ML-r²SCAN+U predicts that MgMnO$_3$H (Cmc2$_1$, #36) has a shear modulus G of 61 GPa.

ML-r²SCAN with HSE06's shift gives a-Hf$_{0.95}$Sr$_{0.05}$O$_{0.62}$N$_{0.89}$ (remark: a learned potential made the glass; this method failed a lab check) an estimated Tauc optical gap of 3.06 eV.

ML-r²SCAN+rVV10 with HSE06 band edges predicts that monolayer WSi2N4 on Td-WTe2 (remark: this method failed a lab check) has an n-type Schottky barrier of 1.58 eV.

ML-r2SCAN gives the (110) surface of BaNbF7 (Pa-3) an ionization energy of 9.42 eV.

ML-HSE06 predicts that a vacant Ag site in AgNi$_4$LaCs$_6$Se$_{10}$ (Cmc2$_1$, #36) (remark: further charges may be stable) has a trap level E$_t$ − E$_v$ (0/−) of 0.66 eV.

ML-HSE06 with spin–orbit coupling predicts that the interface of In$_x$Al$_{1-x}$P (x = 0.75) with Hg$_{0.0625}$Zn$_{0.5625}$Cd$_{0.375}$Se$_{0.9375}$Te$_{0.0625}$ grown on Ge(110) (remark: this method failed a lab check) has a conduction band step from the first layer to the second layer of -0.46 eV.

ML-r2SCAN predicts that SnAl$_6$Ba$_2$Te$_{12}$ (P4/n, #85) has a clamped-ion permittivity ε$_∞$ computed with the r2SCAN functional of 7.43.

ML-r2SCAN predicts that Ti$_2$LiSe$_3$ (R$\bar{3}$c, #167) has a B$_0$ of 63 GPa.